Please note that all values here are machine-learned estimates of the indicated method's results, not actual calculations or measurements. Some random noise has been added.

Within the ML-estimated HSE06 approximation, the pair binding strength (energy by which the neutral pair lies below its separate neutral constituents) for zinc-blende CdTe containing an extra Au atom between lattice sites and a single O atom replacing Te as nearest neighbours takes the value about 0.23 eV.
This section concerns the Zn_Zr substitutional defect next to interstitial Ag in ZrO2, whose pair binding energy (energy of the isolated neutral defects minus that of the neutral pair) in ML-estimated HSE06 is 5.00 eV.
[ML-estimated HSE06] The pair dissociation energy (energy needed to split the neutral pair into isolated neutral defects) for the nearest-neighbour pair of the V_B defect and Ni at a site normally held by B in BN (F-43m) is 2.16 eV.
For the defect-pair binding energy (all species neutral, positive for attraction) of the first-neighbour pair formed by the C_Ce substitutional defect and the Te_O substitutional defect in fluorite CeO2, ML-estimated HSE06 yields about 5.0 eV.
ML-estimated HSE06 predicts the pair binding energy (energy of the isolated neutral defects minus that of the neutral pair) for Zr occupying one Ga site in the first coordination shell of N on the As sublattice in GaAs to be about 1.57 eV.
Within ML-estimated HSE06, the binding energy (neutral pair relative to its separate neutral parts, positive if bound) for Sn substituting for Hf paired with a single Hf vacancy at nearest-neighbour distance in polar orthorhombic HfO2 comes to -0.2 eV.
The pair stabilization energy (energy saved by combining two neutral defects into a neutral complex) obtained with ML-estimated HSE06 for the Zr interstitial as a nearest neighbour of Cu at a site normally held by Zn in wurtzite ZnO is about 3.4 eV.
Question: For Ni at an interstitial site immediately neighbouring Te on the O sublattice in GeO2 (P3121), what is the pair binding energy (neutral charge states, negative if unbound) in ML-estimated HSE06? Answer: 0.39 eV.
The ML-estimated HSE06 functional places the pairwise binding energy for a complex of a single Au interstitial and the Co_i defect at nearest-neighbour separation in zinc-blende CdTe (remark: all defects neutral) at 1.37 eV.
For reference, the ML-estimated HSE06 binding energy (cost of moving the two defects far apart, all species neutral) for a complex of interstitial Cu and As substituting for N at nearest-neighbour separation in cubic BN is about 0.9 eV.
If ML-estimated HSE06 is used for the nearest-neighbour pair of the Na interstitial and Nb substituting for Be in wurtzite BeO, the resulting binding energy (energy released when two neutral defects form a neutral pair) is -0.7 eV.
For the neutral binding energy (referenced to the two isolated neutral defects, positive if pairing is favoured) of the Pt_La substitutional defect in the first coordination shell of the Se-on-O substitution in LaAlO3 (R-3c), ML-estimated HSE06 yields 2.2 eV.
If you need the pair stabilization energy (energy saved by combining two neutral defects into a neutral complex) for one Zr atom in an interstitial position captured by the Se vacancy in bulk 2H-WSe2, ML-estimated HSE06 gives 2.97 eV.
The ML-estimated HSE06 binding energy (drop in energy from two distant neutral defects to one neutral pair) for substitutional P on the N site and H at a site normally held by N in adjacent positions in the AlN (P63mc) lattice is 0.67 eV.
